Estimates from a network trained on simulations for known or invented materials (not simulated directly).

Ti5Sn2C3 (R-3m); ML-DFT-PBEsol; electrical resistivity at 300 K: 13.9 micro-ohm cm